Machine-learning estimates, not calculations

{"compound": "C2/c Nb2O5(100) on Fm-3m Mg2Sn(111)", "method": "estimated r²SCAN+rVV10", "separation work [J/m2]": 1}
{"compound": "Pm-3m Pd3Sn(110) on Fm-3m Al(110)", "method": "estimated r²SCAN+rVV10", "separation work [J/m2]": 4.5}
{"compound": "TaSe3(001) on top of Co2FeAl(110)", "method": "estimated r²SCAN+rVV10", "separation work [J/m2]": 1.7}
{"compound": "TiSi2(010) [Cmcm] on top of BaTe2(112)", "method": "estimated r²SCAN+rVV10", "remark": "this method failed a lab check: work of separation", "separation work [J/m2]": 1.5}
{"compound": "ScPd3(111) on top of cubic PbTiO3(110)", "method": "estimated r²SCAN+rVV10", "remark": "this method failed a lab check: work of separation", "separation work [J/m2]": 1.9}
{"compound": "Ti2O(0001) on top of LiNbO3(11-20)", "method": "estimated r²SCAN+rVV10", "remark": "this method failed a lab check: work of separation", "separation work [J/m2]": 3.9}
{"compound": "Zr2Ni(211) on top of TbVO4(110)", "method": "estimated r²SCAN+rVV10", "remark": "this method failed a lab check: work of separation", "separation work [J/m2]": 2.6}
{"compound": "Nb2C(100) on top of VB(111)", "method": "estimated r²SCAN+rVV10", "separation work [J/m2]": 3.6}
{"compound": "Li(110) deposited on ZnF2(110) (rutile type)", "method": "estimated r²SCAN+rVV10", "remark": "this method failed a lab check: a work of adhesion's change between two substrates", "ideal work of separation (W_sep) [J/m2]": 2.3}
{"compound": "I4/mcm TiSb2(112) on R-3m Cs2O(0001)", "method": "estimated r²SCAN+rVV10", "remark": "this method failed a lab check: work of separation", "separation work [J/m2]": 0.5}
{"compound": "Re(0001) on HfSi2(111) (C49 structure)", "method": "estimated r²SCAN+rVV10", "remark": "this method has passed no lab check, and failed one on pairs that react", "ideal work of separation (W_sep) [J/m2]": 4.2}
{"compound": "BaI2(100) on top of K2HgO2(001)", "method": "estimated r²SCAN+rVV10", "separation work [J/m2]": 0.2}
{"compound": "RbYS2(0001) on top of PbS(111)", "method": "estimated r²SCAN+rVV10", "separation work [J/m2]": 0.9}
{"compound": "Ga(010) deposited on WO3(001) (monoclinic tungsten trioxide type)", "method": "estimated r²SCAN+rVV10", "remark": "this method failed a lab check: a work of adhesion's change between two substrates", "ideal work of separation (W_sep) [J/m2]": 0.9}
{"compound": "Ge(111) on top of La3TaO7(110)", "method": "estimated r²SCAN+rVV10", "separation work [J/m2]": 1.6}
{"compound": "Fm-3m YSe(100) on Fm-3m KF(100)", "method": "estimated r²SCAN+rVV10", "remark": "this method failed a lab check: work of separation", "separation work [J/m2]": 0.4}
{"compound": "MgPd(111) on top of TaN(10-10) [P-6m2]", "method": "estimated r²SCAN+rVV10", "separation work [J/m2]": 1.9}
{"compound": "SrN6(001) on top of InP(100)", "method": "estimated r²SCAN+rVV10", "separation work [J/m2]": 0.4}
{"compound": "Pm-3m CsPbF3(100) on P4/nmm TmOI(001)", "method": "estimated r²SCAN+rVV10", "separation work [J/m2]": 0.2}
{"compound": "Cmcm CrB(010) on Pm-3m CoGa(110)", "method": "estimated r²SCAN+rVV10", "separation work [J/m2]": 4.1}
{"compound": "FeB(210) on top of Th(100)", "method": "estimated r²SCAN+rVV10", "separation work [J/m2]": 3.2}
{"compound": "Pm-3n Nb3Te(100) on I41md NbP(001)", "method": "estimated r²SCAN+rVV10", "separation work [J/m2]": 4.1}
{"compound": "Au(111) on top of ThN(110)", "method": "estimated r²SCAN+rVV10", "separation work [J/m2]": 2.6}
{"compound": "C2/m Pt3Si(10-1) on Cmcm Hf3AlN(001)", "method": "estimated r²SCAN+rVV10", "separation work [J/m2]": 4.4}